Estimates for ideal, clean interfaces

At the estimated r²SCAN+rVV10 level, Ga (010) on a Ti-terminated Ti₂GaC (0001) substrate (remark: this method has passed no lab check, and failed one on pairs that react) shows a reversible work per unit area to separate the interface into two free surfaces of 3.82 J/m^2. At the estimated r²SCAN+rVV10 level, orthorhombic InBr (110) with a tetragonal WB (001) overlayer (remark: this method failed a lab check: work of separation) shows a work per unit area to separate the interface into two free surfaces of 0.88 J/m^2. According to estimated r²SCAN+rVV10, cubic K₂Se (111) with a cubic Mg₂Si (111) overlayer has a work per unit area to separate the interface into two free surfaces of 0.43 J/m^2. According to estimated r²SCAN+rVV10, orthorhombic InGaN₂ (100) [wurtzite (11-20)] with a tetragonal LaSF (001) overlayer has a work per unit area to separate the interface into two free surfaces of 1.91 J/m^2. According to estimated r²SCAN+rVV10, W (110) (Im3̄m) with a tetragonal Hf₃Si₂ (111) overlayer has a work per unit area to separate the interface into two free surfaces of 4.71 J/m^2. According to estimated r²SCAN+rVV10, cubic TbZn (111) with a cubic MgPd (111) overlayer has a work per unit area to separate the interface into two free surfaces of 2.87 J/m^2. According to estimated r²SCAN+rVV10, orthorhombic LaBO₃ (011) with a cubic ScPd₃ (111) overlayer (remark: this method failed a lab check: work of separation) has a work per unit area to separate the interface into two free surfaces of 1.45 J/m^2. At the estimated r²SCAN+rVV10 level, monoclinic Pb₂O₃ (101̄) with a cubic Cu (100) overlayer (remark: this method failed a lab check: work of separation) shows a work per unit area to separate the interface into two free surfaces of 2.02 J/m^2. At the estimated r²SCAN+rVV10 level, P63/mmc Hf2S(0001) on Fm-3m NbC(100) shows a work per unit area to separate the interface into two free surfaces of 3.65 J/m^2. At the estimated r²SCAN+rVV10 level, cubic Pd (110) with a trigonal Ta₂C (0001) overlayer shows a work per unit area to separate the interface into two free surfaces of 5.4 J/m^2. At the estimated r²SCAN+rVV10 level, tetragonal FePd (001) with a cubic Nb₃Sn (100) overlayer shows a work per unit area to separate the interface into two free surfaces of 4.29 J/m^2. According to estimated r²SCAN+rVV10, cubic NaCl (100) with a tetragonal ZnSnP₂ (110) overlayer has a work per unit area to separate the interface into two free surfaces of 0.33 J/m^2. According to estimated r²SCAN+rVV10, orthorhombic PtGe (101) with a tetragonal Ti₅Se₄ (110) overlayer has a work per unit area to separate the interface into two free surfaces of 1.5 J/m^2. At the estimated r²SCAN+rVV10 level, hexagonal MoP (0001) with a tetragonal WSi₂ (001) overlayer shows a work per unit area to separate the interface into two free surfaces of 5.15 J/m^2. At the estimated r²SCAN+rVV10 level, rhombohedral As (0001) with a hexagonal Re (0001) overlayer shows a work per unit area to separate the interface into two free surfaces of 2.03 J/m^2. At the estimated r²SCAN+rVV10 level, rhombohedral GaF₃ (0001) with a cubic Au (111) overlayer (remark: this method failed a lab check: work of separation) shows a work per unit area to separate the interface into two free surfaces of 0.45 J/m^2.